{"compound": "LiGaGeSe4(100) surface", "space_group": "I-4", "method": "ML-r2SCAN+rVV10", "ionization potential [eV]": 6.06}
{"compound": "PbClF5(001) surface", "space_group": "P-1", "method": "ML-r²SCAN", "ionization potential [eV]": 8.66}
{"compound": "Cu2BeSiTe3Se(1-12) surface", "space_group": "P1", "method": "ML-r²SCAN", "ionization potential [eV]": 5.11}
{"compound": "Ag2ZnSiSeS3(010) surface", "space_group": "Pc", "method": "ML-r²SCAN", "ionization potential [eV]": 6.01}
{"compound": "KLiPuBr6(0001) surface", "space_group": "P-31c", "method": "ML-r2SCAN+rVV10", "ionization potential [eV]": 6.61}
{"compound": "Cu3ScTe3", "space_group": "Imm2", "system": "(121) surface", "method": "ML-r2SCAN+rVV10", "ionization potential [eV]": 4.79}
{"compound": "MgBe3Te4(120) surface", "space_group": "Pmn21", "method": "ML-r2SCAN+rVV10", "ionization potential [eV]": 5.69}
{"compound": "Sr5Mo2P7", "space_group": "P-1", "system": "(010) surface", "method": "ML-r2SCAN+rVV10", "ionization potential [eV]": 2.99}
{"compound": "CuSbOSe(100) surface", "space_group": "Aem2", "method": "ML-r2SCAN+D4", "ionization potential [eV]": 4.66}
{"compound": "LiCrS2", "space_group": "P63mc", "system": "(10-19) surface", "method": "ML-r²SCAN", "ionization potential [eV]": 5.10}
{"compound": "Tb2Zr2O7(111) surface", "space_group": "Fd-3m", "method": "ML-r²SCAN", "remark": "4f levels left out", "ionization potential [eV]": 6.04}
{"compound": "As2Mo3O12(001) surface", "space_group": "P21/c", "method": "ML-r2SCAN+rVV10", "ionization potential [eV]": 8.05}
{"compound": "LiTmSiO4", "space_group": "Pnma", "system": "(110) surface", "method": "ML-r²SCAN", "remark": "4f levels left out", "ionization potential [eV]": 6.36}
{"compound": "Li2BaBi4O12(0001) surface", "space_group": "R-3", "method": "ML-r2SCAN+rVV10", "ionization potential [eV]": 6.53}
{"compound": "Rb3GeTe3(100) surface", "space_group": "P21/c", "method": "ML-r2SCAN+rVV10", "ionization potential [eV]": 3.62}
{"compound": "Cs2Ba2PuO6(10-1) surface", "space_group": "C2/m", "method": "ML-r²SCAN", "ionization potential [eV]": 2.81}
{"compound": "C7H15NO5(100) surface", "space_group": "P21", "method": "ML-r2SCAN+rVV10", "ionization potential [eV]": 5.79}
{"compound": "Na3LiCa4P4", "space_group": "Pbcm", "system": "(011) surface", "method": "ML-r²SCAN", "ionization potential [eV]": 2.99}
{"compound": "KLiTiW3O12(10-11) surface", "space_group": "P63mc", "method": "ML-r²SCAN", "ionization potential [eV]": 7.00}
{"compound": "niobium oxytrifluoride(001) surface", "space_group": "P212121", "method": "ML-r²SCAN", "ionization potential [eV]": 9.88}
{"compound": "TiVRhAl", "space_group": "F-43m", "system": "(221) surface", "method": "ML-r²SCAN", "ionization potential [eV]": 4.03}
{"compound": "Na3Mg2UTe6(130) surface", "space_group": "C2/m", "method": "ML-r²SCAN", "ionization potential [eV]": 4.96}
{"compound": "Na7VS6(021) surface", "space_group": "C2/c", "method": "ML-r²SCAN", "ionization potential [eV]": 4.17}
{"compound": "HoAlSeCl4", "space_group": "I-4", "system": "(001) surface", "method": "ML-r2SCAN+rVV10", "remark": "4f levels left out", "ionization potential [eV]": 7.26}